Machine-learning estimates, not calculations

Calculations on the 1NN complex of the La_Hf substitutional defect with one Cr atom in an interstitial position in monoclinic HfO2 with ML-predicted HSE06 (remark: shallow levels aren't counted) yield a thermodynamic charge transition level (-2/-3) from the valence band of 5.68 eV.